compound & space group & functional & result \\
\hline
USi3Pd8Rh & I4/mmm, No. 139 & ML-r2SCAN & R at λ = 650 nm 57.7 % \\
cesium phosphide CsP15 & P-1, No. 2 & ML-r2SCAN+rVV10 shifted to the HSE06 gap & refractive index in the long-wavelength limit 2.77 \\
Y2MgAlGe & P4/mmm & ML-r2SCAN & DOS at the Fermi level 0.410 per eV per atom \\
lanthanum iridium oxide La5IrO4 & I4/mmm, No. 139 & ML-r2SCAN+rVV10 & estimated energy gap including spin-orbit interaction 0.00 eV \\
C24H20Br2N4O10 & P-1 & ML-r2SCAN+rVV10 & crystal density 1.87 g/cm3 \\
BaScTaPt & I-4m2 & ML-r2SCAN & E_coh 5.22 eV/atom \\
RbNaAl2Cl8 & R-3 & ML-r2SCAN+rVV10 shifted to the HSE06 gap & refractive index in the long-wavelength limit 1.63 \\
SrCa5Au6 intermetallic & Cmmm, No. 65 & ML-r2SCAN & lateral contraction ratio ν 0.326 \\
Ge7SiO16 & P2 & ML-r2SCAN & first-order pressure coefficient of the electronic gap 41 meV/GPa \\
CrZnCu2 & P4/mmm & ML-r2SCAN & R at λ = 450 nm 54.1 % \\
sodium iron oxide Na5Fe6O12 & P-1, No. 2 & ML-r2SCAN+U & J_s 0.008 T \\
HfZr2CuIr2Ga3 & Amm2 & ML-r2SCAN & N(E_F) 0.224 per eV per atom \\
francium cesium nickel chloride Fr4Cs2Ni3Cl12 & I4/mmm, No. 139 & ML-r2SCAN and r2SCAN+rVV10 & reflectance in the transparent region below the gap 0.074 \\
Ra2CoSi2O7 & P-42_1m, No. 113 & ML-r2SCAN+U & energy offset of the next same-spin conduction band 0.26 eV \\
CoP2O6 & P-31m, No. 162 & ML-r2SCAN+U & in-plane electron effective mass m*_ab 25.6 m_0 \\
lithium platinum gold oxide LiPtAuO4 & Imma, No. 74 & ML-r2SCAN & elastic modulus c66 29.9 GPa \\